Output of a DFT surrogate for real and hypothetical materials.

## Na₃Se₄Ta(110) slab [I4̄3m]
ML-RPBE results
S adsorption energy (RPBE): 0.45 eV

## Sc10Ge6C [P-31m], (2-1-11) surface
ML-RPBE results
RPBE adsorption energy of OH: -2.29 eV

## LaVO4 [I41/amd], (100) surface
ML-RPBE results
H adsorption energy (RPBE): 0.35 eV

## Mn₃Ni₄Zn(022̄1) slab [R3̄m]
ML-RPBE results
H adsorption energy (RPBE): -0.53 eV

## AsGe₅Nb₃(101̄) slab [C2]
ML-RPBE results
H adsorption energy (RPBE): -0.03 eV

## YCrB4 [Cmmm], (201) surface
ML-RPBE results
C adsorption energy (RPBE): 1.66 eV

## Ir₃O₈Os(001) slab [Immm]
ML-DFT (r2SCAN) results
r2SCAN E_ad(H₂O): -1.48 eV

## MnSeS [P21/m], (100) surface
ML-RPBE results
H adsorption energy (RPBE): 0.28 eV

## ZnZrO3 [R-3], (0001) surface
ML-RPBE results
H adsorption energy (RPBE): 1.47 eV

## As₃GeNa₅(100) slab [C2/c]
an ML model of the study of adsorption in HSE06+D4 (starting from r²SCAN's structures) results
S* adsorption energy ΔE_ads (hybrid DFT, HSE06+D4): -0.81 eV

## Ag₂F₆Rb₃(001) slab [I4/mmm]
an ML model of the study of adsorption in HSE06 (starting from r²SCAN+rVV10's structures) results
E_ads of CO (HSE06): -0.04 eV

## O₆RbTe₂(011̄2) slab [R3̄m]
an ML model of the study of adsorption in HSE06+D4 (starting from r²SCAN+rVV10's structures) results
energy of adsorption of CO from the D4-corrected HSE06 hybrid functional: -0.85 eV